ML-DFT (r2SCAN) predicts that Y3Pd2AuIn3 in No. 189 has an E_f of -0.9 eV/atom.
ML-r2SCAN+rVV10 gives Sb(0001) on SrF2(110) (fluorite structure) (remark: this method failed a lab check) a W_sep of 0.2 J/m2.